Estimated by a model fitted to DFT

crystal  symmetry  case  method  result
alpha-Al2O3  R-3c  La on Al's site next to Ni on Al's site  estimated DFT-HSE06  Eb for La_Al^{•} + Ni_Al^{•} → (La_Al–Ni_Al)^{••} (energy released on pairing) 0.51 eV
monoclinic ZrO2  P2_1/c, monoclinic  substitutional barium impurity at the zirconium site complexed with a substitutional gallium impurity at the oxygen site  estimated DFT-HSE06  Eb for Ba_Zr′′ + Ga_O^{•••••} → (Ba_Zr–Ga_O)^{•••} (energy released on pairing) 3.16 eV
diamond cubic Si  Fd-3m  interstitial Co next to interstitial Mn  ML-estimated DFT-HSE06  Eb for Co_i^{•} + Mn_i^{•} → (Co_i–Mn_i)^{••} (energy released on pairing) 0.06 eV
wurtzite ZnO  P6_3mc, hexagonal  substitutional copper impurity at the zinc site complexed with a substitutional phosphorus impurity at the zinc site  estimated DFT-HSE06  Eb for Cu_Zn^{×} + P_Zn^{•••} + e⁻ → (Cu_Zn–P_Zn)^{••} (energy released on pairing) 1.28 eV
bixbyite In2O3  Ia-3, cubic  chlorine in an interstitial position complexed with fluorine in an interstitial position  estimated DFT-HSE06  Eb for Cl_i^{•} + F_i′ → (Cl_i–F_i)^{×} (energy released on pairing) 0.71 eV
diamond-cubic Ge  Fd-3m  Cl on Ge's site next to interstitial O  surrogate DFT-HSE06  Eb for Cl_Ge′ + O_i^{×} → (Cl_Ge–O_i)′ (energy released on pairing) 0.77 eV
4H-SiC  -  substitutional gallium impurity at the silicon site complexed with a substitutional oxygen impurity at the silicon site  ML-predicted DFT-HSE06  Eb for Ga_Si′ + O_Si^{•} → (Ga_Si–O_Si)^{×} (energy released on pairing) 0.74 eV
Cu2O  Pn-3m  interstitial Na next to interstitial Ni  ML-estimated DFT-HSE06  Eb for Na_i^{•} + Ni_i^{×} → (Na_i–Ni_i)^{•} (energy released on pairing) 0.1 eV
wurtzite GaN  -  substitutional manganese impurity at the gallium site complexed with a substitutional niobium impurity at the gallium site  ML-predicted DFT-HSE06  Eb for Mn_Ga′ + Nb_Ga^{••} → (Mn_Ga–Nb_Ga)^{•} (energy released on pairing) 1.23 eV
zinc blende Si0.5Ge0.5  -  substitutional vanadium impurity at the silicon site complexed with cobalt in an interstitial position, modeled as an ordered alloy  ML-predicted DFT-HSE06  Eb for vanadium_Si^{×} + Co_i^{•} → (vanadium_Si–Co_i)^{•} (energy released on pairing) 0.35 eV
A-La2O3  -  substitutional lutetium impurity at the lanthanum site complexed with a substitutional antimony impurity at the lanthanum site  surrogate DFT-HSE06  Eb for Lu_La^{×} + Sb_La^{••} → (Lu_La–Sb_La)^{••} (energy released on pairing) 0.24 eV
monoclinic HfO2  -  beryllium in an interstitial position complexed with nitrogen in an interstitial position  ML-DFT-HSE06  Eb for neutral defects (energy released on pairing) 2.8 eV
beta-Si3N4  P63/m  Li on Si's site next to P on Si's site  surrogate DFT-HSE06  Eb for neutral defects (energy released on pairing) 5.1 eV
2H-WS2  -  substitutional niobium impurity at the tungsten site complexed with a substitutional rhenium impurity at the tungsten site  estimated DFT-HSE06  Eb for Nb_W′ + Re_W^{•} → (Nb_W–Re_W)^{×} (energy released on pairing) 0.43 eV
2H-AlN  -  substitutional hafnium impurity at the aluminum site complexed with a substitutional tin impurity at the aluminum site  ML-DFT-HSE06  Eb for Hf_Al^{×} + Sn_Al′ → (Hf_Al–Sn_Al)′ (energy released on pairing) 1.21 eV
ZrSiO4  I4_1/amd, tetragonal  substitutional aluminum impurity at the silicon site complexed with a substitutional yttrium impurity at the zirconium site  estimated DFT-HSE06  Eb for Al_Si^{•} + Y_Zr^{×} → (Al_Si–Y_Zr)^{•} (energy released on pairing) 0.38 eV